Formula, Symmetry, Method, Cohesive energy [eV/atom]
Cu3Ge5As6, I-43m, ML-r²SCAN+rVV10, 3.62